Values estimated by a neural network for possibly hypothetical materials (not first-principles results):

## In4SnSe4 [Pa-3], (111) surface
ML-r2SCAN results
E_surf: 0.47 J m-2